Estimates, from a fitted model

Columns: ML-estimated elastic constant C33 [GPa]; ML-estimated polycrystalline bulk modulus [GPa]; ML-estimated formation enthalpy per atom [eV/atom]
Al1 Cl1 Na1 O7 P1: 79 48 -1.9
Al7 Ge5 Mn3 Sc3: 214 110 -0.49
As1 Rb3 Se3: 32.7 14 -1.1
Cd10Hg3S13: 95 59 -0.64
Ce1 Hg2 Zr2: 112 78 -0.36
Cl1 I1 Sr1 (No. 129): 41.1 31 -2.4
As5 Rb3 S14: 29.5 14 -0.46
Mn3.45Sn0.55: 172 90 -0.03
In13 S16: 67 48 -0.67
F2: 11.0 4.0 -0.22
Eu1 Ge1 Ni1: 97 65 -0.65
Se3 Tl2: 40.0 22 -0.23
CuCr0.8Bi0.2O2: 372 140 -1.6
F15 Fe3 Hf1 K2: 81 37 -3.0
Fe0.99Cu0.01CO3 (No. 167): 130 120 -1.6
Co2 Fe1 Ho2 Mn4: 162 100 -0.19
Al1 As1 S4 (No. 82): 37.8 20 -0.58
Ge1 Ti1: 246 130 -0.68
Mg0.044Hf0.044Al0.2736Ga0.6384N: 334 190 -1.0
Sr0.1Ba0.9C2: 58 39 -0.15
Fe1 O3 Ru1: 312 230 -1.4
B3 Mo5: 486 310 -0.39
NbO0.3Se1.7 (No. 194): 58 52 -1.2
Zn0.044Zr0.0088S0.0352Al0.912N: 341 190 -1.6
Al1 As2 (No. 92): 125 58 -0.38
B0.96Sc0.04N: 222 160 -1.3
B6 Na12 O17 Te1: 88 52 -2.3
Cr2 Cs9 Na1 O14 Pb3: 50 27 -1.7
Hg3 S4 Sr1: 74 43 -0.76
LiSb0.97As0.03F6: 55 14 -2.7
B2 In3 Rh1 Y1: 205 110 -0.47